Estimated by a model fitted to DFT

Formula & Symmetry & System & Method & Remark & Result \\
\hline
3C-SiC & F$\bar{4}$3m & Ge$_{\mathrm{Si}}$-O$_{\mathrm{C}}$ & ML-predicted HSE & - & pairing energy (neutral pair from neutral constituents, positive means attraction) 0.31 eV \\
MgO & Fm-3m & Ca on Mg's site next to interstitial Cr & estimated HSE & - & pairing energy ((Ca$_{\mathrm{Mg}}$–Cr$_{\mathrm{i}}$)[2+] from Ca$_{\mathrm{Mg}}$[0] + Cr$_{\mathrm{i}}$[2+], positive means attraction) 0.12 eV \\
c-Si & - & Te$_{\mathrm{Si}}$-Co$_{\mathrm{i}}$ & estimated HSE & shallow levels aren't counted & (3+/2+) triple donor level above the valence band 0.13 eV \\
c-BN & - & Fe$_{\mathrm{B}}$-S$_{\mathrm{N}}$ & ML-HSE & - & pairing energy ((Fe$_{\mathrm{B}}$–S$_{\mathrm{N}}$)[0] from Fe$_{\mathrm{B}}$[1−] + S$_{\mathrm{N}}$[1+], positive means attraction) 1.28 eV \\
ZB InP & - & Na$_{\mathrm{In}}$-Si$_{\mathrm{In}}$ & surrogate HSE & - & pairing energy ((Na$_{\mathrm{In}}$–Si$_{\mathrm{In}}$)[0] from Na$_{\mathrm{In}}$[1−] + Si$_{\mathrm{In}}$[1+], positive means attraction) 0.58 eV \\
monoclinic HfO2 & P21/c & Sn on Hf's site next to Te on O's site & ML-HSE & - & pairing energy ((Sn$_{\mathrm{Hf}}$–Te$_{\mathrm{O}}$)[8+] from Sn$_{\mathrm{Hf}}$[0] + Te$_{\mathrm{O}}$[8+], positive means attraction) 0.02 eV \\
2H-MoS$_{2}$ & - & Be$_{\mathrm{Mo}}$-F$_{\mathrm{S}}$ & surrogate HSE & shallow levels aren't counted & acceptor ionization energy (0/1−) 0.19 eV \\
zinc-blende ZnSe & - & Sc$_{\mathrm{Zn}}$-H$_{\mathrm{i}}$ & surrogate HSE & shallow levels aren't counted & (2+/0) transition level above the valence band 1.15 eV \\
alpha-GaN & - & Fe$_{\mathrm{Ga}}$-Na$_{\mathrm{i}}$ & surrogate HSE & shallow levels aren't counted & (1+/0) donor level above the valence band 2.04 eV \\
Al$_{5}$Y$_{3}$O$_{12}$ & Ia$\bar{3}$d & migration of the As$_{\mathrm{O}}$–V$_{\mathrm{O}}$ pair, garnet, q = +3 & estimated HSE & - & migration barrier 1.94 eV \\
α-quartz GeO$_{2}$ & - & Ba$_{\mathrm{Ge}}$-Li$_{\mathrm{i}}$ & ML-predicted HSE & - & pairing energy (neutral pair from neutral constituents, positive means attraction) 4.81 eV \\
theta-Al$_{2}$O$_{3}$ & - & P$_{\mathrm{Al}}$-W$_{\mathrm{Al}}$ & ML-predicted HSE & - & pairing energy ((P$_{\mathrm{Al}}$–W$_{\mathrm{Al}}$)[3−] from P$_{\mathrm{Al}}$[2−] + W$_{\mathrm{Al}}$[1−], positive means attraction) 0.74 eV \\